Estimates for ideal, clean interfaces

1. Pm3̄m TiRe (110)/P2₁/c Co₂Al₉ (101) interface: ML-predicted r2SCAN+rVV10 W_sep 4.3 J/m^2
2. Fm3̄m GeTe (110)/P2₁/c As₂S₃ (010) interface: ML-predicted r2SCAN+rVV10 W_sep 0.3 J/m^2
3. Pm3̄m TbMg (100)/P6₃/mmc PdTe (101̄0) interface: ML-predicted r2SCAN+rVV10 W_sep 3 J/m^2
4. Fm3̄m Ag (111)/F4̄3m InP (100) interface: ML-predicted r2SCAN+rVV10 (remark: this method failed a lab check: work of separation) W_sep 1.5 J/m^2
5. I4̄2m Cu₂CdSnTe₄ (001)/Pm3̄m SrTiO₃ (100) interface: ML-predicted r2SCAN+rVV10 W_sep 0.6 J/m^2
6. P6₃/mmc Lu (0001)/Pm3̄m ScRh₃ (100) interface: ML-predicted r2SCAN+rVV10 W_sep 5.2 J/m^2
7. Pm3̄m FeCo (110)/P6₃/mmc Mg (101̄1) interface: ML-predicted r2SCAN+rVV10 W_sep 2.8 J/m^2
8. P63/mmc Nd(0001) on I4/mmm HfH2(112): ML-predicted r2SCAN+rVV10 W_sep 2.3 J/m^2
9. P4/mmm K₂PtCl₄ (001)/P2₁/m TiS₃ (001) interface: ML-predicted r2SCAN+rVV10 W_sep 0.2 J/m^2
10. Fm-3m PtSn2(111) on R-3m SrNiF6(11-20): ML-predicted r2SCAN+rVV10 (remark: this method failed a lab check: work of separation) W_sep 2.1 J/m^2
11. Fm-3m ThN(100) on Fm-3m LiCl(100): ML-predicted r2SCAN+rVV10 (remark: this method failed a lab check: work of separation) W_sep 1.1 J/m^2
12. Pm3̄n V₃Sn (110)/F4̄3m AlAs (110) interface: ML-predicted r2SCAN+rVV10 (remark: this method failed a lab check: work of separation) W_sep 3.2 J/m^2